According to ML-PBEsol+SOC, Cu4 Nb3 Pd11 Te2 (Fm-3m) has a bulk resistivity at room temperature of 73 micro-ohm cm. According to ML-r2SCAN, Co1 Cr7 Sb16 Y8 (P4/nmm) has a bulk resistivity at room temperature of 45 micro-ohm cm. According to ML-r2SCAN, Ge1 N4 Nb3 Zr3 (R3m) has a bulk resistivity at room temperature of 64 micro-ohm cm. According to ML-r2SCAN, B6 Cr1 Mn1 Nd1 (Imm2) has a bulk resistivity at room temperature of 47 micro-ohm cm. At the ML-r2SCAN level, Pd1 Si1 Ti1 (Pnma) shows a bulk resistivity at room temperature of 68 micro-ohm cm. At the ML-r2SCAN level, Ca1 Ni1 (Cmcm) shows a bulk resistivity at room temperature of 17 micro-ohm cm. At the ML-PBEsol level, Mn4 Si2 W2 Y3 Zn4 (P4/mmm) shows a bulk resistivity at room temperature of 113 micro-ohm cm. According to ML-PBEsol, Au1 B8 Mg2 Ti1 (P6/mmm) has a bulk resistivity at room temperature of 12 micro-ohm cm. At the ML-r2SCAN level, Th3Ga2S2 (P42/mmc) shows a bulk resistivity at room temperature of 44 micro-ohm cm. At the ML-PBEsol level, Ca3 Mg7 (Cmmm) shows a bulk resistivity at room temperature of 15 micro-ohm cm. According to ML-r2SCAN, As1 Cd2 Sb2 Zn1 (Pnma) has a bulk resistivity at room temperature of 77 micro-ohm cm. According to ML-PBEsol, Cr1 Pd1 V2 (Pmmm) has a bulk resistivity at room temperature of 40 micro-ohm cm. At the ML-r2SCAN level, Al1 Sb3 Ti5 (P6_3/mcm) shows a bulk resistivity at room temperature of 60 micro-ohm cm. At the ML-PBEsol level, Co1 Hf2 Sn1 (I4/mmm) shows a bulk resistivity at room temperature of 64 micro-ohm cm. At the ML-r2SCAN level, FeC (Fm-3m) shows a bulk resistivity at room temperature of 17 micro-ohm cm. According to ML-PBEsol, Cu2 In5 Sc4 (P2/m) has a bulk resistivity at room temperature of 36 micro-ohm cm. At the ML-r2SCAN level, B2 Ce3 N4 (Immm) shows a bulk resistivity at room temperature of 47 micro-ohm cm. At the ML-r2SCAN level, Pd4Ga3 (R-3) shows a bulk resistivity at room temperature of 25 micro-ohm cm. According to ML-PBEsol+SOC, Li1 Ni2 Ta1 (Fm-3m) has a bulk resistivity at room temperature of 27 micro-ohm cm. According to ML-r2SCAN, Ag3 Pd4 Sc1 (I4/mmm) has a bulk resistivity at room temperature of 7 micro-ohm cm. At the ML-r2SCAN level, Al3 Eu1 Pd2 (P6/mmm) shows a bulk resistivity at room temperature of 20 micro-ohm cm. At the ML-r2SCAN level, Ag8 Mg2 Ni9 (I4_1md) shows a bulk resistivity at room temperature of 8 micro-ohm cm. According to ML-PBEsol+SOC, Mg3ZrSi6Ir2 (P63/mmc) has a bulk resistivity at room temperature of 47 micro-ohm cm. At the ML-r2SCAN level, C1 Fe2 V4 (P2_12_12) shows a bulk resistivity at room temperature of 122 micro-ohm cm. At the ML-r2SCAN level, B4 Br1 Fe1 Ti4 (R3m) shows a bulk resistivity at room temperature of 55 micro-ohm cm. According to ML-r2SCAN, Y2SnN (P63/mmc) has a bulk resistivity at room temperature of 26 micro-ohm cm. According to ML-PBEsol, Al2 Co1 Cu1 (P4/mmm) has a bulk resistivity at room temperature of 6 micro-ohm cm. At the ML-r2SCAN level, fluorite-type iron disilicide shows a bulk resistivity at room temperature of 25 micro-ohm cm. According to ML-r2SCAN, As1 Co1 Ir1 (P6_3/mmc) has a bulk resistivity at room temperature of 37 micro-ohm cm. At the ML-r2SCAN level, Ag1 Pt1 Se2 (Fd-3m) shows a bulk resistivity at room temperature of 94 micro-ohm cm. At the ML-r2SCAN level, B8 Ge1 Ti2 Zr3 (P-6m2) shows a bulk resistivity at room temperature of 14 micro-ohm cm. According to ML-r2SCAN, Au4 Dy3 Ga1 (P-62m) has a bulk resistivity at room temperature of 50 micro-ohm cm.